A fitted model's guesses for known or invented materials.

When SnO (C222) (at 300 K) is calculated with ML-r2SCAN, the four-phonon scattering as a percentage of all scattering of heat-carrying phonons is 9.
When CsPbInCl<sub>6</sub> (P312) is calculated with ML-r2SCAN+rVV10 shifted to the HSE06 gap, the refractive index in the long-wavelength limit is 1.7.
We ran ML-r2SCAN on Fe5SiV6 (C2) and found that its magnitude of the spin polarisation P at the Fermi energy is 22 %.
When CaMgTi<sub>2</sub>Al (I-4m2) is calculated with ML-r2SCAN, the absorptive part of the interband relative permittivity at 0.75 eV is 35.
We ran ML-r2SCAN + spin-orbit coupling on Ca(BrO3)2 (Cc) and found that its valence-band spin-splitting energy is 3.2 meV.
We ran ML-r2SCAN on Ti<sub>2</sub>PdNi (P4/mmm) and found that its fractional change in magnetic moment per fractional change in volume is 1.5.
When LaYIr<sub>2</sub>Ga<sub>4</sub> (Amm2) is calculated with ML-r2SCAN, the absorptive part of the interband relative permittivity at 0.5 eV is 56.
We ran ML-HSE06 on the (100) facet of NiF<sub>2</sub> (nickel fluoride) (P4<sub>2</sub>/mnm) (from the bulk band edges) and found that its electron affinity χ is 3.6 eV.